# Predictions of a model fitted to DFT (not first-principles results)

[ML-r2SCAN] Au4 Hf1 Zn2 [No. 166]: ΔH_f = -0.3 eV atom⁻¹